Estimated by a model fitted to DFT

Calculations on the rhodium(110) (Fm-3m)/yttrium monosilicide (001) (Cmcm) interface with ML-r²SCAN+rVV10 yield a work of separation of 4.25 J/m².

With ML-r²SCAN+rVV10, we obtain for P63/mmc Ti3SiC2(0001) on Fddd TiSi2(001) a work of separation of 4.18 J/m².

With ML-r²SCAN+rVV10, we obtain for the tungsten(110) (Im-3m)/boron phosphide (110) (F-43m) interface (remark: this method failed a lab check: work of separation) a work of separation of 3.98 J/m².

With ML-r²SCAN+rVV10, we obtain for the yttrium monosilicide (010) (Cmcm)/arsenic trisulfide (010) (P2_1/c) interface (remark: this method failed a lab check: work of separation) a work of separation of 1.71 J/m².